Note: every value here is a machine-learned estimate of the named method's result; none was calculated or measured. Some random noise has been added.

Note that the ML-HSE06 neutral-state binding energy for SiGe, ordered as zinc blende (the real alloy is random) with substitutional Ni on the Ge site sitting right next to Ru at an interstitial site is 1.6 eV.
For the In(101)/TeO2(101) (paratellurite structure) interface after the addition of B at 9.3 atoms per nm² (remark: this method failed a lab check: a work of adhesion's change between two substrates), ML-r2SCAN+rVV10 gives the work of separation (relaxed, with the impurity staying on whichever surface gives the lower energy) as about 0.58 J/m2.
For an overlayer of Nb(110) on polar orthorhombic hafnia-type ZrO2(100) with O at a coverage of 0.90 ML at the buried interface (remark: this method failed a lab check: a work of adhesion's change between two substrates), the relaxed work of adhesion expected from ML-r2SCAN+rVV10 is 1.4 J/m².
The ML-r2SCAN functional places the interface segregation energy (referenced to the dopant inside the semiconductor, negative if the best interface site attracts it) for the ZrGe/SiGe(001) heterointerface hosting Zn at a site normally held by Si (remark: an idealized interface) at about -1.02 eV.
With ML-r2SCAN, the best-site segregation energy (interface minus semiconductor interior) for the Mg-on-Si substitution placed at the Hf2Au-on-Si(110) interface (remark: an idealized interface) is -2.65 eV.
For fluorite-type CoSi2(111) coated with Sn(100), with 2.5 atoms of N per square nanometre at the boundary (remark: this method has passed no lab check, and failed one on pairs that react), we find the ML-r2SCAN+rVV10 relaxed interfacial work of separation to be 1.99 J/m2.
Within the ML-r2SCAN approximation, the segregation energy (energy change on moving the dopant from inside the semiconductor to its most stable interface site) for PdGe (MnP type) on Si(001) with one Co atom in an interstitial position at the interface (remark: an idealized interface) takes the value about -1.35 eV.
Note on a complex of the Br-on-Si substitution and Y occupying one Si site at nearest-neighbour separation in SiGe (F-43m): defect binding energy (pair and separate parts all uncharged, positive means bound) with ML-HSE06 is about 1.5 eV.
For the pair binding energy for a complex of a vacancy left by a missing Si atom and the Ag_Si substitutional defect at nearest-neighbour separation in SiGe, ordered as zinc blende (the real alloy is random) (remark: all defects neutral), the ML-HSE06 value is about 1.76 eV.
For a system consisting of an interstitial H atom in the first coordination shell of the Na_Sn substitutional defect in SnO, the ML-HSE06 pair dissociation energy (energy needed to split the neutral pair into isolated neutral defects) is 0.63 eV.
With exchange and correlation described by ML-HSE06, the total binding energy (fully separated minus clustered, neutral charge states throughout) for a dopant-vacancy complex of composition Be2Ga2V in Ge (Fd-3m) is 2.47 eV.
For a cluster of two Al and two Te substituted next to a vacancy in germanium (remark: all defects neutral), the total cluster binding energy expected from ML-HSE06 is 5.4 eV.
